Estimates, from a fitted model

# ML-estimated formation enthalpy [eV/atom]; ML-estimated Debye temperature θ_D [kelvins]; ML-estimated heat conductivity [W/(m K)]; ML-estimated highest Raman-active frequency [meV]
Sn₅Si₃ = 0.04, 286, 17.4, 44.9
W₂Nd₂Se₂O₁₃ = -2.30, 301, 1.63, 120
NbPrO₄ = -3.39, 391, 2.75, 100
CuSrSbF = -1.82, 237, 4.71, 31.1
CoGd = -0.17, 233, 12.8, 24.3
NiV₂ = -0.12, 437, 12.1, 41.8
CrBeO₄ = -2.07, 434, 8.0, 133
Ni₂HoCaAs₃ = -0.92, 283, 13.3, 32.1
TaNaN₂ = -1.08, 461, 8.5, 84.8
IrTe1.8624O0.0576 = -0.32, 217, 7.2, 31.2
Ti1.39Rh1.61 = -0.72, 309, 11.7, 31.2
Ir₀.₆₈S₀.₃₂O₂ = -0.98, 341, 10.2, 131
Se2Cl = -0.21, 152, 1.30, 39.0
Rb₂CsBO₃ = -2.14, 191, 0.76, 141
Cd₃Mg₅Eu = -0.20, 252, 22.1, 32.8
Ga₂SiSe (I-42d, #122) = -0.35, 325, 7.2, 50.2